Surrogate-model predictions

baddeleyite-type hafnium oxide, (Nᵢ–Al_Hf) defect complex by ML-DFT-HSE06 → binding energy for neutral pair from neutral constituents (isolated defects minus complex) 3.05 eV